Estimated by a model fitted to DFT

Calculations on vacancy-mediated Mo diffusion on the C sublattice in carborundum (space group P63mc) (4H, q=+3) with ML-predicted DFT-r2SCAN yield a migration barrier of 5.55 eV.